Estimates, from a fitted model

# ML-estimated enthalpy of formation [eV atom⁻¹]
CeSi2O6 = -3.31
Pd7Ni9 = -0.04
Ag2BrO5Ta = -1.19
Y2SO6 = -3.06
Ca15N19 = -0.74
Gd3Si2 = -0.80
La3Sn22 [I41/amd] = -0.32
Lu3Yb3Ca2Co2O14 = -3.24
DyOs2 = -0.28
WPd3 [I4/mmm] = -0.06
Cs7Pd2Au3Br24 = -1.00
In(SbTe)2 = -0.20
Ba3Ge9SmSi4 = -0.44
GaO2 = -1.75
BeSeO4 (beryllium selenate) = -1.54
Na2SiS3 = -1.23
NbPd = -0.32
ScI2 (scandium diiodide) [Pnnm] = -1.34
Eu5Ir3 = -0.47
YSi2B12 = -0.25
Al1.29Ga0.71O3 = -3.05
NiH6SO7 = -1.24
KGe2 = -0.20
BeP2 (beryllium diphosphide) = -0.44
La7NdI6O27 = -2.26
SrH4SO6 = -1.75
SmEuO3 = -3.64
Ge2As1.7P0.3Na4O11 = -2.01
Y5As3 = -1.38
Cu3BaF8 = -2.48
Ca3In7 = -0.41
Ba3Si2Ag2O8 = -2.67